These calculated values have been blurred a little, so none is exact.

Approximate r2SCAN+rVV10 with HSE06 band edges hole Schottky barrier for the Mo(100)/monolayer MoSe2 contact (remark: the sheet didn't stay whole; this method failed a lab check: a barrier's change between two contacts, against spectra): about 1.34 eV.
The approximate HSE value of the band offset shift (AlAs − GaAs) for Cl as an interstitial at the interface of AlAs on GaAs(001) (1.56×10¹⁴ per cm²) is 0.07 eV.
The approximate HSE06 + SOC value of the valence band offset Ev(In0.3125Ga0.6875Sb) − Ev(AlSb) for an In0.3125Ga0.6875Sb/AlSb heterostructure grown on GaSb(001) is about 0.45 eV.
Note on SiC(110) [F-43m] deposited on GaP(110) [F-43m]: work of separation per unit area with approximate r2SCAN+rVV10 is 2.35 J/m².
Q: What is the approximate HSE pair binding energy (neutral pair from neutral constituents, energy released on pairing) for Al on Zn's site next to Cl on O's site in wurtzite ZnO (P63mc)? A: -0.51 eV.
This section concerns H in an interfacial interstitial site of the Si-on-Si0.75Ge0.25(001) heterostructure (1.66×10¹⁴ atoms/cm²) (remark: the alloy is an ordered stand-in), whose impurity segregation energy (interface minus bulk Si0.75Ge0.25) in approximate HSE is 0.01 eV.
Modelling an In0.5Ga0.5As/InP heterostructure grown on InP(001) with approximate HSE06 + SOC, one finds that the valence band offset Ev(In0.5Ga0.5As) − Ev(InP) is about 0.6 eV.
Approximate HSE predicts the pair binding energy (neutral pair from neutral constituents, energy released on pairing) for the F–Li complex (FN–LiGa) in hexagonal GaN to be about 6.20 eV.
In approximate HSE06 + SOC, the valence band offset Ev(AlAs0.5625Sb0.4375) − Ev(In0.5625Ga0.4375As) associated with an AlAs0.5625Sb0.4375/In0.5625Ga0.4375As heterostructure grown on InP(001) is -0.06 eV.
Checked the approximate r²SCAN Em (3D, upper bound) for N-vacancy-assisted migration of N-site C in wurtzite AlN (q=0) and got 5.12 eV.
Going by approximate r²SCAN, the relative energy of the most stable configuration found at 3.08 Å separation (q = +2, closest pair set to zero) for Ge on Al's site next to O on N's site in wurtzite AlN (P63mc) should be about -0.73 eV.
The approximate r2SCAN+rVV10 with HSE06 band edges functional places the valence band offset Ev(PtO2) − Ev(BN) for monolayer BN stacked on monolayer PtO2 (remark: this method failed a lab check: barrier for holes) at about -1.7 eV.
With exchange and correlation described by approximate r²SCAN, the impurity segregation energy (interface minus bulk InP) for interfacial Ge occupying Al or In lattice sites in the In0.5Al0.5As/InP(001) heterostructure (0.72×10¹⁴ atoms/cm²) is about -0.1 eV.
